Task: estimate the ML-r²SCAN+rVV10 with HSE06 band edges result for 1L-MoSSe (Se side down) in contact with V(110) (remark: this method failed a lab check).
Answer: electron injection barrier 1.0 eV

Q: What does ML-r²SCAN+rVV10 with HSE06 band edges give for 1L-arsenene in contact with NbN(100) (remark: this method failed a lab check)?
A: The electron injection barrier is 0.3 eV.

Q: What does ML-r²SCAN+rVV10 with HSE06 band edges give for 1L-ZrS3 in contact with Pb(100) (remark: this method failed a lab check)?
A: The electron injection barrier is 0.1 eV.

Q: What does ML-r²SCAN+rVV10 with HSE06 band edges give for 1L-MoTe2 in contact with HfTe2 (remark: this method failed a lab check)?
A: The electron injection barrier is 1.1 eV.

Q: What does ML-r²SCAN+rVV10 with HSE06 band edges give for 1L-GeS in contact with In(101) (remark: this method failed a lab check)?
A: The electron injection barrier is 0.8 eV.

Q: What does ML-r²SCAN+rVV10 with HSE06 band edges give for 1L-MoSe2 in contact with Td-WTe2 (remark: this method failed a lab check)?
A: The electron injection barrier is 0.8 eV.

Q: What does ML-r²SCAN+rVV10 with HSE06 band edges give for 1L-MoSi2N4 in contact with NiSi2(110) (remark: this method failed a lab check)?
A: The electron injection barrier is 0.9 eV.

Q: What does ML-r²SCAN+rVV10 with HSE06 band edges give for 1L-HfSe2 in contact with NbS2 (remark: this method failed a lab check)?
A: The electron injection barrier is 1.2 eV.

Q: What does ML-r²SCAN+rVV10 with HSE06 band edges give for monolayer HfS2 on Cr(100) (remark: this method failed a lab check)?
A: The electron injection barrier is 0.6 eV.

Task: estimate the ML-r²SCAN+rVV10 with HSE06 band edges result for 1L-SnS2 in contact with Mg(10-10) (remark: this method failed a lab check).
Answer: electron injection barrier 0.4 eV

Task: estimate the ML-r²SCAN+rVV10 with HSE06 band edges result for 1L-phosphorene in contact with VTe2 (remark: this method failed a lab check).
Answer: electron injection barrier 1.0 eV

Task: estimate the ML-r²SCAN+rVV10 with HSE06 band edges result for 1L-α-In2Se3 (octahedral In down) in contact with TaS2 (remark: this method failed a lab check).
Answer: electron injection barrier 0.6 eV